Estimates from a network trained on simulations (not simulated directly):

Crystal	Space group	System	Theory	Work function φ [eV]
Nb$_2$TaTi	Fm$\bar{3}$m	(110) facet	ML-DFT-r2SCAN	4.56
Nb$_5$MgB$_2$	I4/mcm	(112) facet	ML-DFT-r2SCAN	3.55
PtNi$_2$Li	Fm$\bar{3}$m	(210) facet	ML-DFT-r2SCAN	4.00
BiPd$_3$Mn$_2$Ti$_2$	P1	(100) facet	ML-DFT-r2SCAN	4.19
BaZn2Al3	P6/mmm	(21-31) surface	ML-DFT-r2SCAN	3.43
Mn$_4$Se$_{11}$	P$\bar{1}$	(031) facet	ML-DFT-r2SCAN	5.33
NiCoAs	P4/nmm	(201) facet	ML-DFT-r2SCAN	4.73
OsRe$_3$GaY	P6$_3$mc	(21$\bar{3}$0) facet	ML-DFT-r2SCAN	4.02